Task: estimate the ML-r2SCAN+rVV10 result for cubic As8H3Cl2FN2 (space group F-43m).
Answer: density 3.6 g/cm³